At the ML-HSE06 level, In2Ga2NiPdS8 (#2) shows a high-frequency relative permittivity of 7.05.
At the ML-r2SCANh level, FrRbTaSbO6 (#215) shows a high-frequency relative permittivity of 4.12.
At the ML-HSE06 level, CsAl(HPO4)F2 (#20) shows a high-frequency relative permittivity of 2.24.
According to ML-r2SCAN, Lu3Si2GeF21 (P63/mmc) has a high-frequency relative permittivity of 1.99.
At the ML-r2SCAN level, NiScS2 (#156) shows a high-frequency relative permittivity of 12.5.
According to ML-r2SCAN, NaSr2Ge3O8(OH) (#2) has a high-frequency relative permittivity of 2.84.
According to ML-r2SCAN, P2O5 (phosphorus pentoxide) (#19) has a high-frequency relative permittivity of 2.61.
According to ML-r2SCAN and PBEsol+U, Ca7Ge2NbN9 (#11) has a high-frequency relative permittivity of 5.87.